ML-r2SCAN+rVV10 gives Ba10N5Cl4F [R-3m] a ΔH_f of -1.7 eV atom⁻¹.

ML-r2SCAN+rVV10 gives La4InS3 [Cmmm] a ΔH_f of -2.0 eV atom⁻¹.

ML-r2SCAN gives Sr2Ca2Cu3GaO9 [Ima2] a ΔH_f of -2.1 eV atom⁻¹.

ML-r2SCAN predicts that Mg4Sc5Ce3N12 [C2/m] has a ΔH_f of -1.6 eV atom⁻¹.